- a-SiO<sub>2</sub>/largely disordered CrMg interface: ML-r²SCAN (remark: a learned potential made the glass; this method failed a lab check) effective work function 3.3 eV
- La3In on amorphous HfO2: ML-r²SCAN (remark: a learned potential made the glass; this method failed a lab check) effective work function 3.3 eV
- a-ZrO<sub>2</sub>/crystalline NbTc interface: ML-r²SCAN (remark: a learned potential made the glass; this method failed a lab check) effective work function 3.9 eV
- a-ZrO<sub>2</sub>/crystalline Lu<sub>3</sub>Zn interface: ML-r²SCAN (remark: a learned potential made the glass; this method failed a lab check) effective work function 3.5 eV
- a-HfO<sub>2</sub>/crystalline Sc<sub>3</sub>Be interface: ML-r²SCAN (remark: a learned potential made the glass; this method failed a lab check) effective work function 3.4 eV
- a-Al<sub>2</sub>O<sub>3</sub>/Sc interface, with 4.5 interfacial O atoms per nm²: ML-r²SCAN (remark: a learned potential made the glass; this method failed a lab check) effective work function 3.3 eV
- a-ZrO<sub>2</sub>/Nb<sub>3</sub>Pt interface, with 4.5 interfacial O atoms per nm²: ML-r²SCAN (remark: a learned potential made the glass; this method failed a lab check) effective work function 4.0 eV
- crystalline IrAl on amorphous ZrO2: ML-r²SCAN (remark: a learned potential made the glass; this method failed a lab check) effective work function 4.1 eV
- MoV on amorphous Al2O3 with 2 O/nm² between them: ML-r²SCAN (remark: a learned potential made the glass; this method failed a lab check) effective work function 4.1 eV
- GaPt on amorphous HfO2: ML-r²SCAN (remark: a learned potential made the glass; this method failed a lab check) effective work function 4.2 eV
- a-SiO<sub>2</sub>/Zn<sub>3</sub>V interface: ML-r²SCAN (remark: a learned potential made the glass; this method failed a lab check) effective work function 4.0 eV
- crystalline Ni3InN4 on amorphous HfO2: ML-r²SCAN (remark: a learned potential made the glass; this method failed a lab check) effective work function 4.2 eV
- a-HfO<sub>2</sub>/WSi interface, with 2 interfacial O atoms per nm²: ML-r²SCAN (remark: a learned potential made the glass; this method failed a lab check) effective work function 4.3 eV
- a-HfO<sub>2</sub>/crystalline Ru<sub>3</sub>Ti interface, with 4.5 interfacial O atoms per nm²: ML-r²SCAN (remark: a learned potential made the glass; this method failed a lab check) effective work function 4.5 eV
- a-Al<sub>2</sub>O<sub>3</sub>/NbSi interface, with 2 interfacial O atoms per nm²: ML-r²SCAN (remark: a learned potential made the glass; this method failed a lab check) effective work function 4.4 eV
- a-SiO<sub>2</sub>/Re<sub>3</sub>Ir interface: ML-r²SCAN (remark: a learned potential made the glass; this method failed a lab check) effective work function 4.5 eV
- TlW on amorphous HfSiO4: ML-r²SCAN (remark: a learned potential made the glass; this method failed a lab check) effective work function 4.1 eV
- a-HfO<sub>2</sub>/crystalline Pt<sub>3</sub>ScN<sub>4</sub> interface, with 2 interfacial O atoms per nm²: ML-r²SCAN (remark: a learned potential made the glass; this method failed a lab check) effective work function 4.6 eV
- a-Al<sub>2</sub>O<sub>3</sub>/IrZn interface: ML-r²SCAN (remark: a learned potential made the glass; this method failed a lab check) effective work function 4.1 eV
- Ca3Ti on amorphous ZrO2: ML-r²SCAN (remark: a learned potential made the glass; this method failed a lab check) effective work function 3.6 eV
- crystalline MoTa on amorphous ZrO2 with 2 O/nm² between them: ML-r²SCAN (remark: a learned potential made the glass; this method failed a lab check) effective work function 3.9 eV
- a-ZrO<sub>2</sub>/largely disordered SrCo interface: ML-r²SCAN (remark: a learned potential made the glass; this method failed a lab check) effective work function 3.5 eV
- a-Al<sub>2</sub>O<sub>3</sub>/WSi<sub>3</sub> interface: ML-r²SCAN (remark: a learned potential made the glass; this method failed a lab check) effective work function 4.2 eV
- BeHf on amorphous Al2O3: ML-r²SCAN (remark: a learned potential made the glass; this method failed a lab check) effective work function 3.6 eV
- a-HfO<sub>2</sub>/largely disordered Zn interface: ML-r²SCAN (remark: a learned potential made the glass; this method failed a lab check) effective work function 3.9 eV
- a-Al<sub>2</sub>O<sub>3</sub>/Y interface: ML-r²SCAN (remark: a learned potential made the glass; this method failed a lab check) effective work function 3.4 eV
- Rh3Ti on amorphous HfO2: ML-r²SCAN (remark: a learned potential made the glass; this method failed a lab check) effective work function 4.4 eV
- a-Al<sub>2</sub>O<sub>3</sub>/crystalline OsRu interface, with 4.5 interfacial O atoms per nm²: ML-r²SCAN (remark: a learned potential made the glass; this method failed a lab check) effective work function 5.5 eV
- a-SiO<sub>2</sub>/Be<sub>3</sub>Hf interface: ML-r²SCAN (remark: a learned potential made the glass; this method failed a lab check) effective work function 3.8 eV
- a-Al<sub>2</sub>O<sub>3</sub>/crystalline Ru<sub>3</sub>Ta interface, with 2 interfacial O atoms per nm²: ML-r²SCAN (remark: a learned potential made the glass; this method failed a lab check) effective work function 4.5 eV
- crystalline Ti3Ir on amorphous ZrO2: ML-r²SCAN (remark: a learned potential made the glass; this method failed a lab check) effective work function 3.7 eV
- a-HfO<sub>2</sub>/TiBi interface: ML-r²SCAN (remark: a learned potential made the glass; this method failed a lab check) effective work function 3.7 eV